Surrogate-model predictions

Pnma Ni2Ge(101) on Pnnm InS(010) was studied in ML-predicted r2SCAN+rVV10 (remark: this method failed a lab check: work of separation), where its ideal work of separation equals 1.78 J/m^2. F-43m AlP(111)A on P63mc MgTe(10-10) was studied in ML-predicted r2SCAN+rVV10, where its ideal work of separation equals 0.63 J/m^2. the P63/mmc CuScO2 (10-10)/I-42m Cu2CdGeTe4 (103) interface was studied in ML-predicted r2SCAN+rVV10, where its ideal work of separation equals 0.63 J/m^2. Within ML-predicted r2SCAN+rVV10, the Fm-3m Co (100)/P42/mnm IrO2 (110) interface is found to have an ideal work of separation of 2.98 J/m^2.